Machine-learning estimates, not calculations

crystal; method; remark; ideal work of separation (W_sep) [J m⁻²]
fcc Cu(100) on a cubic ZrRh3(110) substrate; surrogate r2SCAN+rVV10; -; 3.46
orthorhombic GeAsSe(001) on a cubic Cs2SnCl6(100) substrate; surrogate r2SCAN+rVV10; -; 0.15
monoclinic TaAs2(10-1) on a cubic TaN(100) substrate; surrogate r2SCAN+rVV10; -; 1.73
Fm-3m Pt(110) on R-3m Sr2NI(0001); surrogate r2SCAN+rVV10; this method failed a lab check: work of separation; 0.67